ML-r²SCAN+rVV10 predicts that Fr3Sb2Cl9 (P-3m1) has a modulus of rigidity (G) of 8.8 GPa.
ML-r²SCAN+rVV10 gives Cs2Zr4O9 (R-3m) a modulus of rigidity (G) of 35.2 GPa.
ML-r²SCAN+D4 predicts that Ag$_3$Sc$_3$SnSe$_8$ (R$\bar{3}$m) has a modulus of rigidity (G) of 18.0 GPa.
ML-DFT (r2SCAN) gives HfNi$_4$Zn$_8$ (I4/mmm) a modulus of rigidity (G) of 59 GPa.
ML-DFT (r2SCAN) predicts that Ba4Nb4NiNO10 (P4/mmm) has a modulus of rigidity (G) of 93 GPa.
ML-DFT (r2SCAN) gives KAcMnCr$_2$O$_{10}$ (P$\bar{3}$m1) a modulus of rigidity (G) of 27.3 GPa.
ML-DFT (r2SCAN) predicts that RbLiAg$_{14}$Rh$_{16}$S$_{32}$ (Cm) has a modulus of rigidity (G) of 25.2 GPa.
ML-DFT (r2SCAN) predicts that AgScSnO4 (Pnma) has a modulus of rigidity (G) of 53 GPa.
ML-DFT (r2SCAN) predicts that CoPd$_9$Pt$_2$ (P4/mmm) has a modulus of rigidity (G) of 64 GPa.
ML-DFT (r2SCAN) gives Mn$_6$Al$_3$In$_2$Ir$_2$O$_{26}$ (Fmmm) a modulus of rigidity (G) of 115 GPa.
ML-r²SCAN+rVV10 predicts that CoPd$_2$Bi$_6$ (P$\bar{3}$1m) has a modulus of rigidity (G) of 25.3 GPa.
ML-r²SCAN+D4 gives Tm4O3 (R-3m) a modulus of rigidity (G) of 63 GPa.